Approximate values from a learned model (not calculations):

With ML-r2SCAN with HSE06 band edges, we obtain for S on Sb's site in ZnSb2O6 (P42/mnm) (remark: further charges may be stable) an acceptor ionization energy (−1/0) of 2.6 eV.
With ML-r2SCAN+rVV10, we obtain for CuRb2Cl7 (I4/mmm, no. 139) a formation enthalpy of -1.2 eV atom⁻¹.
With ML-r2SCAN+rVV10, we obtain for amorphous Si62Mo38 oxynitride with 50% N (remark: a learned potential made the glass) a density (d) of 4.0 g/cc.
With ML-r2SCAN, we obtain for TiPd3Sb8 (R3m, no. 160) an estimated energy gap of 0.0 eV.
Calculations on Pd5Cu10Fe9Zn16 (I-4, no. 82) with ML-r2SCAN yield a bulk elastic modulus of 137 GPa.
With ML-r2SCAN+rVV10, we obtain for CoTeS2 (R-3m, no. 166) a formation enthalpy of -0.2 eV atom⁻¹.
With an ML model of the study of adsorption in HSE06 (starting from r2SCAN+rVV10's structures), we obtain for the (01-12) surface of NaZr2CH2 (P-3m1) a DFT-HSE06 adsorption energy of atomic sulfur of -3.0 eV.
With ML-r2SCAN, we obtain for Ga2SbAs (I-42d, no. 122) (temperature: 300) an isotopically pure average lattice thermal conductivity at room temperature (r2SCAN, BTE) of 23 W/mK.